Rough figures, taken from calculations and perturbed at random

monoclinic HfO2, S occupying one O site adjacent to Si on the Hf sublattice / approximate HSE06 (remark: the host may rearrange around S_O–Si_Hf(+8); S_O–Si_Hf(+8) may not be converged; S_O(+8) may not be converged; a level of S_O–Si_Hf may be missing) / pair binding energy at total charge +8 3.16 eV